* YIn₃/GaP (100) metal-semiconductor junction: ML-DFT (r2SCAN) interface energy 0.29 J m⁻²
* Zr₃Ga₂/6H-SiC (0001) metal-semiconductor junction: ML-DFT (r2SCAN) interface energy 1.40 J m⁻²
* HfAl3 on AlGaAs2(110): ML-DFT (r2SCAN) interface energy 1.07 J m⁻²
* Zr₃Au/4H-SiC (0001̄) metal-semiconductor junction: ML-DFT (r2SCAN) interface energy 1.03 J m⁻²
* ZrGe on InP(001): ML-DFT (r2SCAN) interface energy 0.18 J m⁻²
* TaRh₃/6H-SiC (0001̄) metal-semiconductor junction: ML-DFT (r2SCAN) interface energy 1.00 J m⁻²
* ZrNi2Ga on AlP(001): ML-DFT (r2SCAN) interface energy 0.37 J m⁻²
* TaNi2 on AlN(000-1): ML-DFT (r2SCAN) interface energy 2.59 J m⁻²
* Pd₂B/Ge (110) metal-semiconductor junction: ML-DFT (r2SCAN) interface energy 0.29 J m⁻²
* SrVO3 on CdZnTe2(001): ML-DFT (r2SCAN) interface energy -0.05 J m⁻²
* Nb₃Sn/Ge (111) metal-semiconductor junction: ML-DFT (r2SCAN) interface energy 0.43 J m⁻²
* CuGa₂/GaN (0001) metal-semiconductor junction: ML-DFT (r2SCAN) interface energy 0.97 J m⁻²
* HfRh₃/BeTe (110) metal-semiconductor junction: ML-DFT (r2SCAN) interface energy 0.50 J m⁻²
* YAu/diamond (100) metal-semiconductor junction: ML-DFT (r2SCAN) interface energy 3.22 J m⁻²
* Ni₃B/BeTe (001) metal-semiconductor junction: ML-DFT (r2SCAN) interface energy 1.43 J m⁻²
* Pd₃P/AlN (0001) metal-semiconductor junction: ML-DFT (r2SCAN) interface energy 1.89 J m⁻²
* PtCoO2 on c-BN(110): ML-DFT (r2SCAN) interface energy 0.21 J m⁻²
* YGa/CdZnTe₂ (001) metal-semiconductor junction: ML-DFT (r2SCAN) interface energy -0.70 J m⁻²
* Ti₃SiC₂/4H-SiC (0001̄) metal-semiconductor junction: ML-DFT (r2SCAN) interface energy 0.32 J m⁻²
* FeB₄/Cd₂SeTe (110) metal-semiconductor junction: ML-DFT (r2SCAN) interface energy 1.84 J m⁻²
* RuSb on 4H-SiC(000-1): ML-DFT (r2SCAN) interface energy 1.23 J m⁻²
* Hf₂Ni/Si (111) metal-semiconductor junction, with interfacial Cl: ML-DFT (r2SCAN) interface energy -0.46 J m⁻²
* Sc₅Si₃/ZnS (110) metal-semiconductor junction: ML-DFT (r2SCAN) interface energy -1.05 J m⁻²
* Bi/AlGaAs₂ (001) metal-semiconductor junction: ML-DFT (r2SCAN) interface energy 0.70 J m⁻²